Machine-learning estimates, not calculations

crystal & theory & interface separation energy [J/m2] \\
\hline
NaI(110)/InNbO$_4$(110) interface & ML-predicted r2SCAN+rVV10 & 0.56 \\